Learned estimates of DFT results for known or invented materials.

| crystal | space group | case | theory | remark | result |
|---|---|---|---|---|---|
| SrBe2N2 | I4/mcm | interstitial O, in the growth that favours it most | ML-r2SCAN with HSE06 band edges | further charges may be stable | midgap formation energy 3.08 eV |
| CsNbLu2O6 | Pmn21 | interstitial cesium (Cs_i), growth conditions most conducive to defect formation | ML-r2SCAN with HSE06 band edges | further charges may be stable | midgap formation energy 3.20 eV |
| PbCa3O4 | Cmmm | nitrogen replacing oxygen (N_O), growth conditions most conducive to defect formation | ML-r2SCAN with HSE06 band edges | further charges may be stable | midgap formation energy 2.88 eV |
| barium digermanate | Cmce | carbon replacing oxygen (C_O), growth conditions most conducive to defect formation | ML-r2SCAN with HSE06 band edges | further charges may be stable | midgap formation energy 4.32 eV |
| CaAlSiO4F | C2/c | titanium replacing aluminum (Ti_Al), growth conditions most conducive to defect formation | ML-r2SCAN with HSE06 band edges | further charges may be stable | midgap formation energy 0.69 eV |
| kappa-aluminum(III) oxide | - | bromine replacing oxygen (Br_O), growth conditions most conducive to defect formation | ML-r2SCAN with HSE06 band edges | further charges may be stable | midgap formation energy 3.18 eV |
| zinc(II) carbonate | R-3c | interstitial hydrogen atom (H_i), growth conditions most conducive to defect formation | ML-r2SCAN with HSE06 band edges | further charges may be stable | midgap formation energy 1.84 eV |
| Na3Tm2InSe6 | C2/m | magnesium replacing sodium (Mg_Na), growth conditions most conducive to defect formation | ML-r2SCAN+rVV10 with HSE06 band edges | further charges may be stable | midgap formation energy 0.07 eV |
| Lu3GaS6 | R3 | vacant sulfur site (Va_S), growth conditions most conducive to defect formation | ML-r2SCAN with HSE06 band edges | further charges may be stable | midgap formation energy 1.29 eV |
| CuInZrS3 | Cmcm | vacant sulfur site (Va_S), growth conditions most conducive to defect formation | ML-r2SCAN with HSE06 band edges | further charges may be stable | midgap formation energy 1.63 eV |
| CuZn2InSe4 | Cm | interstitial Cu | an ML model of the study of a defect (r2SCAN+rVV10, against HSE06's band edges) | further charges may be stable | defect formation energy E_f (E_F at midgap, most favorable chemical potentials) 1.01 eV |
| ordered Ga0.5Al1.5O3 | Pc | interstitial gold atom (Au_i) | an ML model of the study of a defect (r2SCAN, against HSE06's band edges) | further charges may be stable | defect formation energy E_f (E_F at midgap, most favorable chemical potentials) 8.52 eV |